A fitted model's guesses for materials that may not exist (not first-principles results):

formula & space group & method & result \\
\hline
CsSr₂TaO₅ & Immm & ML-r²SCAN & hole mass 4.8 m_e \\
Rb2LiPaTe4 & P2/m & ML-r2SCAN+rVV10 & hole mass 1.23 m_e \\
K₃CrS₃ & P-1 & ML-r2SCAN+rVV10 & hole mass 15.7 m_e \\
N₃₆H₄₄ & P-1 & ML-r2SCAN+rVV10 & hole mass 9.5 m_e \\
N₁₄H₇RbO₈ & P-1 & ML-r2SCAN+rVV10 & hole mass 20.3 m_e \\
CrAl₁₅Sb₁₂As₄ & R3m & ML-r2SCAN+rVV10 & hole mass 0.70 m_e \\
DyTiO₃Cl & C2/m & ML-r2SCAN+rVV10 & hole mass 3.8 m_e \\
NaLiZnTe2 & I-4m2 & ML-r2SCAN+rVV10 & hole mass 0.66 m_e \\
WO₃(NO)(NO₃) & Cm & ML-r2SCAN+rVV10 & hole mass 5.1 m_e \\
KMg₂PTe & C2/m & ML-r²SCAN & hole mass 1.09 m_e \\
Na₂VO₂(SbO₄) & P-1 & ML-r²SCAN & hole mass 9.6 m_e \\
Rb2NaFeH6 & P-3m1 & ML-r²SCAN & hole mass 38 m_e \\
VZn2CuAsO8 & P-1 & ML-r2SCAN+U & hole mass 8.5 m_e \\
SrLaAgS3 & Pnma & ML-r2SCAN+rVV10 & hole mass 1.42 m_e \\
NaSrInF₆ & P-31c & ML-r²SCAN & hole mass 23.2 m_e \\
K₅ScCr₂Sb₂S₁₂ & P-1 & ML-r2SCAN+rVV10 & hole mass 5.1 m_e \\
Cs₃TaMn₃V₅O₂₀ & I4₁md & ML-r2SCAN+U & hole mass 13.0 m_e \\
LiAlP2S6 & C2/c & ML-r2SCAN+rVV10 & hole mass 1.70 m_e \\
C₈H₁₂Br₂O₆ & P2₁/c & ML-r2SCAN+rVV10 & hole mass 7.4 m_e \\
Rb₂CaMnZnCuCl₁₂ & C2/m & ML-r2SCAN+U & hole mass 5.9 m_e \\
CaUON₂ & P4/mmm & ML-r²SCAN & hole mass 0.60 m_e \\
La2Zr2O7 & C2/m & ML-r²SCAN & hole mass 2.59 m_e \\
KBaMg₃As₃ & P4/nmm & ML-r2SCAN+rVV10 & hole mass 0.75 m_e \\
La2HfRuO6 & C2/m & ML-r²SCAN & hole mass 4.3 m_e \\
Tl₂MnBr₄ & P2₁/m & ML-r2SCAN+U+rVV10 & hole mass 1.79 m_e \\
CuYCrVO6 & Pc & ML-r2SCAN+U & hole mass 7.4 m_e \\
Ba₅Li₂Sc₂Cu₆Te₁₂ & P-1 & ML-HSE06 with spin-orbit coupling where it matters, averaged at 300 K, over all directions & mean hole mass in HSE06 0.49 mₑ \\
KTi2Tl5Br6Cl6 & P-1 & ML-r2SCAN+U+rVV10 & hole mass 5.1 m_e \\
Ca₃Cr₂Si₄O₁₄ & C2/c & ML-r²SCAN & hole mass 11.9 m_e \\
K2BaClF5 & P21/c & ML-r²SCAN & hole mass 16.0 m_e \\
BaMn₃VCd₃Cl₁₆ & R-3m & ML-r2SCAN+U+rVV10 & hole mass 16.9 m_e \\
potassium tetrasilicate & P-42m & ML-r²SCAN & hole mass 6.3 m_e \\